Surrogate-model predictions

estimated r2SCAN+rVV10 run on cubic PtAl(100)/orthorhombic ZrPtGe(001) stack finished: W_sep = 2.75 J m-2
estimated r2SCAN+rVV10 run on CsCl-type PrMg(110)/cubic Fe(110) stack finished: W_sep = 3.03 J m-2